{"formula": "ScNi2Sn9Ir2Rh", "sg": "I4/mmm", "xc": "ML-r2SCAN", "bare plasma frequency ω_pl [eV]": 3.6}
{"formula": "amorphous Te77Ba23 oxide", "xc": "ML-r2SCAN with HSE06's shift", "remark": "a learned potential made the glass; this method failed a lab check", "estimated Tauc bandgap E_g [eV]": 3.7}
{"formula": "In7Si", "sg": "Im-3m", "case": "(310) surface", "xc": "ML-r2SCAN", "work function Φ [eV]": 3.9}
{"formula": "CuTcF7", "sg": "C2/c", "xc": "ML-r2SCAN+U", "ΔE_f [eV atom⁻¹]": -2.1}
{"formula": "CoCeV2O8", "sg": "I-4m2", "case": "(001) surface", "xc": "ML-r2SCAN", "valence band maximum below the vacuum level [eV]": 6.9}
{"formula": "HfMgCBr", "sg": "P-62m", "xc": "ML-r2SCAN+rVV10", "bare plasma frequency ω_pl [eV]": 3.4}
{"formula": "amorphous Si0.76Ca0.14Ge0.1Ox", "xc": "ML-r2SCAN+rVV10", "remark": "a learned potential made the glass", "material density [g cm⁻³]": 2.6}
{"formula": "C7H12Cl2O", "sg": "Pmm2", "xc": "ML-r2SCAN+rVV10", "m_e* [m_e]": 4}
{"formula": "amorphous Se0.56La0.44", "xc": "ML-r2SCAN+rVV10", "remark": "a learned potential made the glass", "material density [g cm⁻³]": 5.9}
{"formula": "film of PdCoO2 on AlN(10-10)", "xc": "ML-r2SCAN", "interfacial energy σ [J m⁻²]": -1.8}
{"formula": "Ho3PtN4", "sg": "C2/m", "xc": "ML-r2SCAN+rVV10", "remark": "4f levels left out", "estimated band gap [eV]": 0.0}
{"formula": "Al6V7Zn8Cu14Ni5", "sg": "Cmm2", "xc": "ML-r2SCAN", "modulus of rigidity (G) [GPa]": 66}
{"formula": "bilayer TaOsSe4", "xc": "ML-r2SCAN+rVV10", "remark": "this method failed a lab check", "work of separation W_sep [J m⁻²]": 0.36}
{"formula": "Cs2NaBiF6", "sg": "Fm-3m", "xc": "ML-r2SCAN", "ε_∞ (r2SCAN)": 2.4}
{"formula": "TiN(100)/SnO2(100) interface", "xc": "ML-r2SCAN+rVV10 with HSE06 band edges", "remark": "this method failed a lab check", "n-type barrier height [eV]": -0.5}
{"formula": "amorphous Si0.41Al0.23Ti0.19B0.17Ox", "xc": "ML-r2SCAN", "remark": "a learned potential made the glass", "static relative permittivity ε_r": 6.1}